Estimates, from a fitted model

For each compound: ML-estimated forbidden gap [eV]; ML-estimated thermal conductivity [W/(m K)]
Zn$_2$PCl [Pna2$_1$], 2.8, 3.08
Ba6Al4Cr3Te5O30, 2.6, 2.07
MgReH9 [P63/mmc], 4.8, 3.20
CsBiTe$_2$, 0.54, 0.57
SrTiSeO6, 3.4, 3.30
SmRbTe$_2$, 2.2, 1.48
TeCl$_{3.2}$Br$_{0.8}$, 2.9, 0.54
Zn0.95Ag0.05O, 3.0, 13.6
SrSnN2, 1.8, 7.5
Pb$_{0.81}$Sn$_{0.19}$Te, 0.12, 1.64
Eu8Ru3I12O8, 1.6, 1.54
Sn$_3$Rb$_2$S$_4$, 2.0, 1.03
TbLiCl$_4$, 6.5, 1.19
AgLiCl$_2$, 4.3, 0.79
Cs$_5$SbAs$_4$Se$_{12}$, 1.6, 0.501
Te$_{2.32}$Sb$_2$Se$_{0.68}$, 0.33, 1.00
Ba$_3$Fe$_2$P$_4$O$_{16}$, 2.6, 2.75
SiTl$_2$S$_3$, 2.4, 0.57
HgCsAsS$_4$, 2.6, 0.64
LaCs$_3$F$_6$, 8.9, 0.89
Ba$_3$Er$_2$B$_{3.94}$Al$_{0.06}$O$_{12}$, 5.6, 2.00
Ca$_2$S$_4$Zr, 2.4, 2.27
NbNaK$_2$S$_4$, 3.0, 1.06
MgAg1.9K0.1SiS4, 3.1, 0.486